ML estimates for materials that may not exist

| compound | method | remark | n-type Schottky barrier [eV] |
|---|---|---|---|
| Fm-3m Ag(111) on I4/mmm Ca4Bi2O(001) | ML-r²SCAN+rVV10 with HSE06 band edges | this method failed a lab check | 0.50 |
| Fm-3m Cu(110) on a R-3c Ga2O3(0001) substrate | ML-r²SCAN+rVV10 with HSE06 band edges | this method failed a lab check | 1.37 |
| P63/mmc Hf(0001) on an I-42m Cu2CdSiTe4(001) substrate | ML-r²SCAN+rVV10 with HSE06 band edges | this method failed a lab check | 0.75 |
| Pm-3m Ni3Ge(110) on a F-43m AlP(110) substrate | ML-r²SCAN+rVV10 with HSE06 band edges | this method failed a lab check | 0.86 |
| P63/mmc Zr(10-10) on a Cmc21 Mg2PN3(100) substrate | ML-r²SCAN+rVV10 with HSE06 band edges | this method failed a lab check | 2.47 |
| P-6m2 MoP(10-11) on a Cmc21 Y3GaO6(110) substrate | ML-r²SCAN+rVV10 with HSE06 band edges | this method failed a lab check | 1.97 |
| Fm-3m Co2FeAl(111) on I4/mmm Ba2SnO4(001) | ML-r²SCAN+rVV10 with HSE06 band edges | this method failed a lab check | 0.69 |
| Fm-3m Pt(100) on a Fm-3m RbBr(100) substrate | ML-r²SCAN+rVV10 with HSE06 band edges | this method failed a lab check | 2.17 |
| P4/mmm MnPd(110) on Fm-3m CeO2(111) | ML-r²SCAN+rVV10 with HSE06 band edges | this method failed a lab check | 0.75 |
| Fm-3m Rh(110) on a P-3m1 HfS2(0001) substrate | ML-r²SCAN+rVV10 with HSE06 band edges | this method failed a lab check | 0.33 |
| Pm-3m Ni3Si(100) on a P3121 GeO2(10-11) substrate | ML-r²SCAN+rVV10 with HSE06 band edges | this method failed a lab check | 1.00 |
| P63mc MoN(11-20) on P63/mmc LaSeF(0001) | ML-r²SCAN+rVV10 with HSE06 band edges | this method failed a lab check | 0.18 |
| P6/mmm YGa2(0001) on a R-3m Bi2Te2S(0001) substrate | ML-r²SCAN+rVV10 with HSE06 band edges | this method failed a lab check | -0.86 |
| P-3m1 ZrTe2(0001) on F-43m ZnS(111)A, fit 3 | ML-r²SCAN+rVV10 with HSE06 band edges | this method failed a lab check | 2.78 |
| Pm-3m MgPd(100) on P4/nmm PrOI(001) | ML-r²SCAN+rVV10 with HSE06 band edges | this method failed a lab check; 4f levels left out | 1.15 |
| I4/mcm Ni2B(101) on a Cmcm InPO4(011) substrate | ML-r²SCAN+rVV10 with HSE06 band edges | this method failed a lab check | 1.56 |
| R3m NiS(10-11) on a P-31m SrSb2O6(11-20) substrate, coincidence cell 2 | ML-r²SCAN+rVV10 with HSE06 band edges | this method failed a lab check | 1.50 |
| P21/m ZrTe3(001) on a P63mc BeO(10-10) substrate | ML-r²SCAN+rVV10 with HSE06 band edges | this method failed a lab check | 5.58 |
| Fm-3m Cu(100) on a R-3m KErTe2(11-20) substrate, coincidence cell 4 | ML-r²SCAN+rVV10 with HSE06 band edges | this method failed a lab check; 4f levels left out | 0.53 |
| P4/mmm TiAl(001) on a Fm-3m Rb2PbCl6(100) substrate | ML-r²SCAN+rVV10 with HSE06 band edges | this method failed a lab check | 0.27 |
| Pm-3n W(110) on a P42/mnm SnO2(110) substrate, coincidence cell 2 | ML-r²SCAN+rVV10 with HSE06 band edges | this method failed a lab check | -0.34 |
| P-6m2 ZrTe(10-10) on a C2/m As2Te3(201) substrate | ML-r²SCAN+rVV10 with HSE06 band edges | this method failed a lab check | 0.29 |
| P6/mmm LaCu2(0001) on a Fm-3m PbSe(110) substrate | ML-r²SCAN+rVV10 with HSE06 band edges | this method failed a lab check | -0.25 |
| P6/mmm YSi2(11-20) on a R-3m CsICl2(11-20) substrate | ML-r²SCAN+rVV10 with HSE06 band edges | this method failed a lab check | 1.11 |
| Fm-3m Ca(111) on an I-42d ZnGeAs2(110) substrate | ML-r²SCAN+rVV10 with HSE06 band edges | this method failed a lab check | 0.39 |
| R-3m PtTe(0001) on an I-42d ZnSnP2(100) substrate | ML-r²SCAN+rVV10 with HSE06 band edges | this method failed a lab check | 1.02 |
| Fd-3m MgCu2(111) on a P21/c La2SiO5(010) substrate | ML-r²SCAN+rVV10 with HSE06 band edges | this method failed a lab check | 1.90 |
| Im-3m Nb(110) on a P21/c As2Se3(010) substrate | ML-r²SCAN+rVV10 with HSE06 band edges | this method failed a lab check | 1.26 |
| I41md NbP(101) on R-3m KPrTe2(10-14) | ML-r²SCAN+rVV10 with HSE06 band edges | this method failed a lab check; 4f levels left out | 0.53 |
| Pnma SrNbO3(010) on a F-43m CuI(110) substrate | ML-r²SCAN+rVV10 with HSE06 band edges | this method failed a lab check | 0.77 |
| P63/mmc Co(10-10) on a Pbcn MgNb2O6(110) substrate | ML-r²SCAN+rVV10 with HSE06 band edges | this method failed a lab check | 1.25 |
| R-3m HgIn(01-12) on a Pnma CaZrO3(100) substrate, coincidence cell 2 | ML-r²SCAN+rVV10 with HSE06 band edges | this method failed a lab check | 1.59 |